None of the values below was calculated or measured; each is a machine-learned estimate of what the named method would yield. Some random noise has been added.

For reference, the surrogate HSE06 association energy (energy released on pairing, with all species neutral) for the first-neighbour pair formed by Co at an interstitial site and Au on a host lattice site in silicon is 1.06 eV.
Note on Sc5Si3 on SiGe(001) with a substitutional B atom at the interface (remark: an idealized interface): dopant segregation energy (best interface site relative to the semiconductor interior, negative if the interface is preferred) with surrogate r2SCAN is -0.7 eV.
With exchange and correlation described by surrogate r2SCAN, the dopant segregation energy (positive if the dopant prefers the semiconductor interior to every interface site) for Bi on the Ge sublattice at the interface between Yb (fcc) and Ge(111) (remark: an idealized interface) is -2.7 eV.
The surrogate r2SCAN+rVV10 prediction for the work of separation after relaxation of an overlayer of Pd(001) on RuO2(101) (rutile structure) with 1.2e15 atoms/cm² of B at the buried interface (remark: this method has passed no lab check, and failed one on pairs that react) is about 3.2 J/m².
The surrogate r2SCAN number for the minimum segregation energy (interface minus semiconductor interior, at the most favourable site) of a single O interstitial at the interface between NiSi and Ge(111) (remark: an idealized interface) is -0.8 eV.
Within the surrogate HSE06 approximation, the defect binding energy (pair and separate parts all uncharged, positive means bound) for a pair of adjacent defects in wurtzite ZnO comprising Ge occupying one Zn site and an interstitial Pd atom takes the value 0.45 eV.
As for a pair of adjacent defects in SiGe (F-43m) comprising substitutional Zr on the Si site and Na on the Si sublattice, the pair stabilization energy (energy saved by combining two neutral defects into a neutral complex) with surrogate HSE06 comes out at 2.24 eV.
The complex binding energy (sum of the two neutral formation energies minus that of the neutral pair) for W at an interstitial site in the first coordination shell of the Au interstitial in germanium, according to surrogate HSE06, is about 0.9 eV.
With the surrogate HSE06 functional, the defect binding energy (pair and separate parts all uncharged, positive means bound) for the nearest-neighbour pair of a vacancy on the O sublattice and one Bi atom in place of a host O atom in InGaZnO4 (P2/m) works out to 1.7 eV.
The surrogate r2SCAN result for the interface segregation energy (lowest-energy interface site minus semiconductor bulk site) of the Al_Ge substitutional defect at the buried interface of Au-covered Ge(001) (remark: an idealized interface) is -0.4 eV.
This section concerns the nearest-neighbour pair of Ge at a site normally held by Ti and one La atom in place of a host Ti atom in rutile TiO2, whose neutral-pair binding energy (positive when the pair is more stable than its separate neutral parts) in surrogate HSE06 is 0.5 eV.
The surrogate HSE06 functional places the defect-pair binding energy (all species neutral, positive for attraction) for Al2O3 (R-3c) containing the As_O substitutional defect and As occupying one O site as nearest neighbours at about 2.2 eV.
The surrogate HSE06 data give the interstitial binding energy (relative to the existing neutral cluster and a distant neutral interstitial, positive if bound) for germanium containing the B_i defect attached to a cluster of one Bi substituted next to a vacancy as 4.8 eV.
The value we adopt for the surrogate HSE06 neutral-pair binding energy of a single Zn interstitial directly beside the Ti_Ga substitutional defect in zinc-blende GaSb is 2.0 eV.
Turning to the S interstitial attached to the P4V complex in germanium (remark: all defects neutral), the surrogate HSE06 interstitial-to-cluster binding energy amounts to 1.43 eV.
